## Ba$_{2}$Sn$_{3}$O$_{8}$ (P1)
ML-r2SCAN results
largest shear d: 12.4 pC/N